Surrogate-model predictions (not calculations).

ML-r2SCAN run on La3Sc2TiC29 in R-3m, neutral C vacancy, C-rich finished: defect formation energy = 1.34 eV
ML-r2SCAN run on Mo3Ta in Pm-3n, neutral point defect V(Mo), under molybdenum-rich conditions finished: defect formation energy = 3.35 eV